Estimates from a network trained on simulations for known or invented materials (not simulated directly).

FrLaF₄ (francium lanthanum fluoride) (Pnma) by ML-r2SCAN, quasi-harmonic to first order -> direction-averaged linear expansion coefficient α_L(300 K) computed with the r2SCAN functional 19.5 10⁻⁶/K